Approximate values: calculated results with some random noise added.

Property: migration barrier within the (0 0 1) plane; system: interstitial Ru (Ru_i) diffusion in hexagonal lanthanum(III) oxide (charge state +2) (remark: If the spin changes on the way, to 2 unpaired electrons, the barrier in r2SCAN could be as low as 2.71 eV; If the spin changes on the way, to 2 unpaired electrons, the barrier in HSE06 could be as low as 2.69 eV); approximate HSE06 value: about 3.32 eV.
We report the approximate r²SCAN grain boundary segregation free energy for Mn solute in Al at 900 K as -0.1 eV.
What does approximate r²SCAN give for the upper limit on E_mig for 3D diffusion of interstitial Sn (Sn_i) diffusion in orthorhombic yttrium trifluoride (charge state 0)? 1.9 eV.
Estimated valence-band offset ΔEv (barrier for holes) for the interface between a-Sc0.8Si0.2O1.16N0.29 and GaN (remark: a learned potential made the glass) (approximate r2SCAN with hybrid band edges): about -0.31 eV.
For reference, the approximate r²SCAN substitutional impurity energy in the first atomic plane of silicon, referenced to the principal interfacial site for thallium substituted for germanium or silicon at the interface of Si0.75Ge0.25 grown on Si(001) (2D concentration of 1.69×10¹⁴ atoms per cm²) (remark: the alloy is an ordered stand-in) is 0.11 eV.
